Estimates for ideal, clean interfaces

| compound | method | remark | work of separation [J/m²] |
|---|---|---|---|
| LaNbO4(22-1) on a CaMg2Sb2(0001) substrate | ML-predicted r2SCAN+rVV10 | - | 1.04 |
| KO(010) on a ZnO(10-10) substrate | ML-predicted r2SCAN+rVV10 | - | 0.82 |
| ZrTe5(010) on a Bi2O2Te(101) substrate | ML-predicted r2SCAN+rVV10 | this method failed a lab check: work of separation | 0.28 |
| Im-3m W(111) on P42/nmc Nb4O5(201) | ML-predicted r2SCAN+rVV10 | - | 2.76 |
| CoGa(111) on a W2C(101) substrate | ML-predicted r2SCAN+rVV10 | - | 5 |
| SmRh(110) on a CoSi(110) substrate | ML-predicted r2SCAN+rVV10 | - | 3.15 |
| P63/mmc Hf(0001) on P6/mmm YCu5(0001) | ML-predicted r2SCAN+rVV10 | - | 3.65 |
| Pt2Si(112) on an YScO3(001) substrate | ML-predicted r2SCAN+rVV10 | this method failed a lab check: work of separation | 1.81 |
| LaTe(100) on a HfSe2(0001) substrate | ML-predicted r2SCAN+rVV10 | this method failed a lab check: work of separation | 1.01 |
| SrPd2(111) on a NbGe2(0001) substrate | ML-predicted r2SCAN+rVV10 | - | 2.22 |
| YbIn(110) on a B6As(10-11) substrate | ML-predicted r2SCAN+rVV10 | this method failed a lab check: work of separation | 2.49 |
| Si3Ge(112) [diamond structure (110)] on a Sb2S3(100) substrate | ML-predicted r2SCAN+rVV10 | - | 1.21 |
| Fe(110) on a KO(110) substrate | ML-predicted r2SCAN+rVV10 | this method failed a lab check: work of separation | 1.35 |
| Ca2Si(001) on a Cs2P3(100) substrate | ML-predicted r2SCAN+rVV10 | - | 0.57 |
| Zr-ended SrZrO3(101)/Ag(001) interface | ML-predicted r2SCAN+rVV10 | this method failed a lab check: a work of adhesion's change between two substrates | 1.05 |
| BiOBr(001) on a Cu2ZnSnSe4(100) substrate | ML-predicted r2SCAN+rVV10 | - | 0.26 |